Formula	Method	Remark	Hole barrier from the first layer into the second [eV]
β-Al$_{1.25}$In$_{0.25}$Ga$_{0.5}$O$_3$/β-Ga$_{0.75}$Al$_{1.25}$O$_3$ heterojunction, (001) orientation, at the in-plane lattice constant of β-Al$_{1.25}$In$_{0.25}$Ga$_{0.5}$O$_3$	an ML model of a dielectric-dependent hybrid+SOC	this method failed a lab check	0.0
β-Ga$_{1.5}$Al$_{0.5}$O$_3$/β-In$_{0.25}$Al$_{0.75}$GaO$_3$ heterojunction, ($\bar{2}$01) orientation, at the in-plane lattice constant of β-AlGaO$_3$	an ML model of a dielectric-dependent hybrid+SOC	this method failed a lab check	-0.1
Bi$_{0.5}$La$_{0.5}$ScO$_3$/Na$_{0.5}$K$_{0.5}$SbO$_3$ heterojunction, (001) orientation, at the in-plane lattice constant of La$_{0.5}$Bi$_{0.5}$GaO$_3$	an ML model of a dielectric-dependent hybrid+SOC	this method failed a lab check	1.7
BaGeO3/Sr0.5Pb0.5Zr0.25Hf0.75O3 on PbSnO3(001)	an ML model of a dielectric-dependent hybrid+SOC	this method failed a lab check	-0.7
β-Al1.25In0.25Ga0.5O3/β-Al0.75In0.25GaO3 on β-AlLuO3(010)	an ML model of a dielectric-dependent hybrid+SOC	this method failed a lab check	-0.2
KTaO$_3$/NaSbO$_3$ heterojunction, (001) orientation, at the in-plane lattice constant of SrTiO$_3$	an ML model of a dielectric-dependent hybrid+SOC	this method failed a lab check	0.5
KNb0.5Sb0.5O3/YSc0.75In0.25O3 on SrTiO3(001)	an ML model of a dielectric-dependent hybrid+SOC	this method failed a lab check	-0.4
Ba0.5Pb0.5HfO3/SrHfO3 on GdScO3(001)	an ML model of a dielectric-dependent hybrid+SOC	this method failed a lab check	1.0
AgNbO3/BiAl0.5Y0.5O3 on KNbO3(001)	an ML model of a dielectric-dependent hybrid+SOC	this method failed a lab check	0.2
β-Ga$_{0.75}$Al$_{1.25}$O$_3$/β-AlScO$_3$ heterojunction, (001) orientation, at the in-plane lattice constant of β-Al$_{0.5}$In$_{0.5}$GaO$_3$	an ML model of a dielectric-dependent hybrid+SOC	this method failed a lab check	-0.1
SrGe$_{0.25}$Sn$_{0.75}$O$_3$/Sr$_{0.5}$Pb$_{0.5}$Hf$_{0.5}$Ti$_{0.5}$O$_3$ heterojunction, (001) orientation, at the in-plane lattice constant of La$_{0.5}$Y$_{0.5}$ScO$_3$	an ML model of a dielectric-dependent hybrid+SOC	this method failed a lab check	-1.4
BiScO3/BiAl0.5Lu0.5O3 on SrSn0.5Ti0.5O3(001)	an ML model of a dielectric-dependent hybrid+SOC	this method failed a lab check	0.2
β-Ga$_2$O$_3$/β-In$_{0.5}$Al$_{1.5}$O$_3$ heterojunction, (010) orientation, at the in-plane lattice constant of β-Al$_{1.25}$Ga$_{0.75}$O$_3$	an ML model of a dielectric-dependent hybrid+SOC	this method failed a lab check	0.2
BiScO$_3$/KNbO$_3$ heterojunction, (001) orientation, at the in-plane lattice constant of Ba$_{0.5}$Sr$_{0.5}$HfO$_3$	an ML model of a dielectric-dependent hybrid+SOC	this method failed a lab check	0.3
β-Ga$_{1.5}$In$_{0.5}$O$_3$/β-Ga$_{1.75}$In$_{0.25}$O$_3$ heterojunction, (001) orientation, at the in-plane lattice constant of β-Ga$_2$O$_3$	an ML model of a dielectric-dependent hybrid+SOC	this method failed a lab check	0.1
La$_{0.5}$Y$_{0.5}$Sc$_{0.75}$Lu$_{0.25}$O$_3$/KTaO$_3$ heterojunction, (001) orientation, at the in-plane lattice constant of SrTiO$_3$	an ML model of a dielectric-dependent hybrid+SOC	this method failed a lab check	0.5